monoclinic Lu8O11 (#9) by ML-HSE06 => electronic permittivity 4.29